{"compound": "LiTaOsSi", "space_group": "#216", "system": "(110) face, from the bulk band edges", "method": "ML-r2SCAN", "ionization energy [eV]": 3.83}
{"compound": "BaAg₂SiTeS₃", "space_group": "#1", "system": "vacancy on the Ag sublattice, growth conditions giving the lowest defect formation energy", "method": "ML-r²SCAN+rVV10 with HSE06 band edges", "remark": "further charges may be stable", "formation energy with Fermi level in mid gap [eV]": -0.57}
{"compound": "NdScO₃(001) on top of tetragonal BaTiO₃(100)", "method": "ML-r²SCAN+rVV10", "remark": "this method failed a lab check", "work of separation [J/m²]": 2.31}
{"compound": "V₃Mn₆Ru₁₆Al₇", "space_group": "#225", "method": "ML-r2SCAN", "bulk modulus [GPa]": 234}
{"compound": "DyCo₂In", "space_group": "#51", "method": "ML-r2SCAN", "plasma frequency [eV]": 2.83}
{"compound": "TiV₄ZnSiO₁₂", "space_group": "#85", "system": "Zn vacancy diffusion, ion charge: 2, path: the easiest", "method": "ML-HSE06 on a learned potential's paths", "migration barrier [eV]": 1.99}
{"compound": "Al3Te5", "space_group": "P21", "method": "ML-HSE06", "predicted band gap [eV]": 1.54}
{"compound": "Zr₇ScSiBi₁₆IrO₄₃", "space_group": "#8", "method": "ML-r²SCANh", "predicted band gap [eV]": 2.12}
{"compound": "CdMnTe2", "space_group": "P-1", "system": "(13-1) surface", "method": "ML-r²SCAN+rVV10", "ionization energy [eV]": 5.41}
{"compound": "PdN₂O₂", "space_group": "#166", "system": "T = 300 K", "method": "ML-r²SCAN+U+rVV10", "isotopically pure lattice thermal conductivity [W/(m K)]": 12.9}
{"compound": "amorphous Hf₀.₄₂Sr₀.₂₉Sc₀.₂₉O₀.₇₇N₀.₅₃", "method": "ML-r²SCAN with HSE06's shift", "remark": "a learned potential made the glass; this method failed a lab check", "predicted Tauc gap [eV]": 3.37}
{"compound": "Mg₃Mn₂Fe₅Ge₅O₂₀", "space_group": "#63", "method": "ML-r²SCAN+U", "formation energy [eV per atom]": -2.04}